Machine-learning estimates for possibly hypothetical materials (not first-principles results)

We ran ML-DFT-LDA on Ba2Y2Sc2ZrV2As2O8 [I4/mmm, No. 139] and found that its mean atomic volume is 15 Å³ per atom.